Machine-learning estimates, not calculations

β-Si3N4 (space group #176), substitutional gallium impurity at the silicon site neighboring an interstitial lithium atom by ML-estimated HSE (remark: shallow levels aren't counted) => transition level (0/2−) above Ev 5.2 eV
HfSiO4 (space group I41/amd), Al on Hf's site next to Na on Si's site by ML-estimated HSE (remark: shallow levels aren't counted) => triple acceptor level (2−/3−) above Ev 2.99 eV
zinc-blende GaAs, substitutional niobium impurity at the gallium site neighboring an interstitial lithium atom by ML-estimated HSE (remark: shallow levels aren't counted) => triple donor level (3+/2+) above Ev 0.11 eV
alpha-Al2O3 (space group R-3c), Ta on Al's site next to interstitial Cu by ML-estimated HSE (remark: shallow levels aren't counted) => double donor level (2+/1+) above Ev 5.09 eV